All values below are estimates from a machine-learned model of what the named method would give, not calculations or measurements. Some random noise has been added.

Q: What is the estimated r2SCAN bulk-to-interface segregation energy for the Al interstitial at the Pt2Ge/Si(001) interface (remark: an idealized interface)? A: -4.5 eV.
For an interface between ScGe and Si(110) containing a single As atom replacing Si (remark: an idealized interface), the dopant segregation energy expected from estimated r2SCAN is -1.3 eV.
With estimated r2SCAN, the segregation energy per atom (most stable interface position minus a position inside the semiconductor) for C occupying one Si site at the interface between La and SiGe(001) (remark: an idealized interface) is -1.3 eV.
Here the segregation energy per atom (most stable interface position minus a position inside the semiconductor) for the Au interstitial at the interface of La3In on Si(001) (remark: an idealized interface) is given by estimated r2SCAN as about -3.5 eV.
Note that the estimated r2SCAN segregation energy (minimum dopant energy over interface sites minus its energy within the semiconductor) for the Co_i defect where amorphous La2O3 meets Si(001) (remark: an idealized interface; a learned potential made the glass) is -0.1 eV.
The estimated r2SCAN result for the energy of segregation (dopant at the optimal interface site minus dopant in the semiconductor) of an interface between Zr2Si (relaxed from COD 2310931) and Si(111) containing Al on the Si sublattice (remark: an idealized interface) is -1.1 eV.
Next is B at a site normally held by Si at the ZrGe (FeB type)/Si(001) interface (remark: an idealized interface), where estimated r2SCAN puts the energy of segregation (dopant at the optimal interface site minus dopant in the semiconductor) at -1.1 eV.
